Machine-learning estimates, not calculations

{"compound": "NaInSe2(11-20) [R-3m] covered by ZrC(100) [Fm-3m]", "method": "ML-estimated r2SCAN+rVV10", "remark": "this method failed a lab check: work of separation", "interface separation energy [J/m²]": 0.7}
{"compound": "Se(10-10) [P3121] covered by Ta3B2(110) [P4/mbm]", "method": "ML-estimated r2SCAN+rVV10", "remark": "this method failed a lab check: work of separation", "interface separation energy [J/m²]": 3.96}
{"compound": "Na2Te(111) [Fm-3m] covered by Rb2CaH4(001) [I4/mmm]", "method": "ML-estimated r2SCAN+rVV10", "interface separation energy [J/m²]": 0.32}
{"compound": "Hf2Ge(112) [I4/mcm] covered by Re(0001) [P63/mmc]", "method": "ML-estimated r2SCAN+rVV10", "interface separation energy [J/m²]": 4.08}
{"compound": "WS2(0001) [P63/mmc] covered by ThO2(111) [Fm-3m]", "method": "ML-estimated r2SCAN+rVV10", "interface separation energy [J/m²]": 0.52}
{"compound": "Fm-3m NdTe(100) on P3121 B2O3(01-11)", "method": "ML-estimated r2SCAN+rVV10", "remark": "this method failed a lab check: work of separation", "interface separation energy [J/m²]": 0.48}
{"compound": "LaCuO3(11-20) [R-3c] covered by HoHg(100) [Pm-3m]", "method": "ML-estimated r2SCAN+rVV10", "interface separation energy [J/m²]": 5.95}
{"compound": "Cu(100) [Fm-3m] covered by NdGa2(0001) [P6/mmm]", "method": "ML-estimated r2SCAN+rVV10", "interface separation energy [J/m²]": 2.7}
{"compound": "CoGa(110) [Pm-3m] covered by Cr3C2(001) [Pnma]", "method": "ML-estimated r2SCAN+rVV10", "interface separation energy [J/m²]": 3.98}
{"compound": "Nb3B4(001) [Immm] covered by Pt2Si3(0001) [P63/mmc]", "method": "ML-estimated r2SCAN+rVV10", "interface separation energy [J/m²]": 4.35}
{"compound": "RuAl2(001) [Fddd] covered by RhTe(10-10) [P63/mmc]", "method": "ML-estimated r2SCAN+rVV10", "remark": "this method failed a lab check: work of separation", "interface separation energy [J/m²]": 2.07}
{"compound": "Ir(001) on MoO2(010) (tugarinovite structure)", "method": "ML-estimated r2SCAN+rVV10", "remark": "this method has passed no lab check, and failed one on pairs that react", "work of interfacial separation per unit area [J/m²]": 2.39}
{"compound": "K2UO4(001) [I4/mmm] covered by HgPo(100) [Fm-3m]", "method": "ML-estimated r2SCAN+rVV10", "remark": "this method failed a lab check: work of separation", "interface separation energy [J/m²]": 0.44}
{"compound": "film of W(110) on fluorite-type SrF2(111)", "method": "ML-estimated r2SCAN+rVV10", "remark": "this method failed a lab check: a work of adhesion's change between two substrates", "work of interfacial separation per unit area [J/m²]": 0.62}
{"compound": "P21/c HfO2(10-1) on R-3m SrCN2(11-20)", "method": "ML-estimated r2SCAN+rVV10", "interface separation energy [J/m²]": 1.51}
{"compound": "I4/mcm Ta5Si3(110) on I4/mcm CuAl2(211)", "method": "ML-estimated r2SCAN+rVV10", "interface separation energy [J/m²]": 3.94}
{"compound": "ZnSe(111)B [F-43m] covered by CaI2(0001) [P-3m1]", "method": "ML-estimated r2SCAN+rVV10", "interface separation energy [J/m²]": 0.22}
{"compound": "Ga(010) on NiSi(210) (MnP structure)", "method": "ML-estimated r2SCAN+rVV10", "remark": "this method has passed no lab check, and failed one on pairs that react", "work of interfacial separation per unit area [J/m²]": 2.25}
{"compound": "Bi12GeO20(110) [I23] covered by Li2ZrF6(10-10) [P-31m]", "method": "ML-estimated r2SCAN+rVV10", "interface separation energy [J/m²]": 0.4}
{"compound": "Fd-3m LaRh2(100) on Pm-3m LuMg(110)", "method": "ML-estimated r2SCAN+rVV10", "interface separation energy [J/m²]": 3.28}
{"compound": "Hf3AlN(001) [Cmcm] covered by TaIrTe4(001) [Pmn21]", "method": "ML-estimated r2SCAN+rVV10", "interface separation energy [J/m²]": 1.5}
{"compound": "MgI2(0001) [P-3m1] covered by Ge(111) [Fd-3m]", "method": "ML-estimated r2SCAN+rVV10", "interface separation energy [J/m²]": 0.35}
{"compound": "Cu3Al(001) [Pmmn] covered by Mo3Te4(10-11) [R-3]", "method": "ML-estimated r2SCAN+rVV10", "interface separation energy [J/m²]": 1.18}
{"compound": "NbRuSb(110) [F-43m] covered by SrMg(100) [Pm-3m]", "method": "ML-estimated r2SCAN+rVV10", "remark": "this method failed a lab check: work of separation", "interface separation energy [J/m²]": 2.37}
{"compound": "RuAl2(111) [Fddd] covered by Ti2N(210) [P42/mnm]", "method": "ML-estimated r2SCAN+rVV10", "remark": "this method failed a lab check: work of separation", "interface separation energy [J/m²]": 3.14}
{"compound": "SrSe(100) [Fm-3m] covered by AlNbO4(110) [C2/m]", "method": "ML-estimated r2SCAN+rVV10", "interface separation energy [J/m²]": 0.66}
{"compound": "Cmcm NiB(010) on P63/m Si3N4(10-10)", "method": "ML-estimated r2SCAN+rVV10", "remark": "this method failed a lab check: work of separation", "interface separation energy [J/m²]": 1.91}
{"compound": "SrZrO3(110) [Pm-3m] covered by Co2MnSn(100) [Fm-3m]", "method": "ML-estimated r2SCAN+rVV10", "remark": "this method failed a lab check: work of separation", "interface separation energy [J/m²]": 1.8}
{"compound": "Co(0001) [P63/mmc] covered by YGe3(010) [Cmcm]", "method": "ML-estimated r2SCAN+rVV10", "interface separation energy [J/m²]": 3.65}
{"compound": "NiSb2(010) [Pnnm] covered by LaPt2(100) [Fd-3m]", "method": "ML-estimated r2SCAN+rVV10", "interface separation energy [J/m²]": 2.25}
{"compound": "Pna21 MgSiN2(010) on P63mc GaN(10-10)", "method": "ML-estimated r2SCAN+rVV10", "interface separation energy [J/m²]": 1.99}
{"compound": "CdCN2(11-20) [R-3m] covered by AlAs(110) [F-43m]", "method": "ML-estimated r2SCAN+rVV10", "interface separation energy [J/m²]": 1.42}